Machine-learning estimates, not calculations

crystal	method	remark	work of separation [J/m²]
Cu3VS4(110) grown on Rh2O3(100)	estimated r²SCAN+rVV10	-	1.1
Co(0001) on CdF2(111) (fluorite structure)	estimated r²SCAN+rVV10	this method failed a lab check: a work of adhesion's change between two substrates	0.8
ZrSe2(0001) grown on Cs2O(0001)	estimated r²SCAN+rVV10	-	0.5
Co2MnGe(110) grown on CdSiAs2(110)	estimated r²SCAN+rVV10	this method failed a lab check: work of separation	2.2
TiAlN2(001) [rock salt (100)] grown on Pr2O2S(0001)	estimated r²SCAN+rVV10	this method failed a lab check: work of separation	1.4
La(001) on B-ended HfB2(0001) (aluminium diboride structure)	estimated r²SCAN+rVV10	this method has passed no lab check, and failed one on pairs that react	4.4
Cr2AlC(10-10) grown on PdHg(101)	estimated r²SCAN+rVV10	-	1.8
CaMg2Sb2(0001) grown on Bi2O2S(021)	estimated r²SCAN+rVV10	-	0.9